Formula & Space group & Functional & Result \\
\hline
orthorhombic BeAl$_2$O$_4$(100) on tetragonal BaTiO$_3$(100) & - & ML-r2SCAN+rVV10 with HSE06 band edges & valence-band edge of BeAl$_2$O$_4$ above that of BaTiO$_3$ -0.30 eV \\
Zn2TeS & P-4m2 & ML-r2SCAN+rVV10 & estimated E$_g$ 1.38 eV \\